{"formula": "triclinic SbMn(AlO3)2", "sg": "P-1", "xc": "ML-r2SCAN+U", "vibrational free energy (200 K) [meV/atom]": 69}
{"formula": "rhombohedral LuF3", "sg": "R-3c", "xc": "ML-r2SCAN", "vibrational free energy (200 K) [meV/atom]": 24}